ML estimates for real and hypothetical materials:

We ran ML-r2SCAN with spin–orbit coupling on CsAlF4 in P4/mmm and found that its valence-band spin splitting is 0.00 meV.
We ran ML-r2SCAN with spin–orbit coupling on MgGa₂TiO₆ in R3 and found that its valence-band spin splitting is 9.20 meV.
We ran ML-r2SCAN with spin–orbit coupling on Li₃Mg₂P₅O₁₆ in P2/c and found that its valence-band spin splitting is 0.00 meV.
We ran ML-r2SCAN with spin–orbit coupling on C₁₁H₂₀Br₂O₂ in Pc and found that its valence-band spin splitting is 4.59 meV.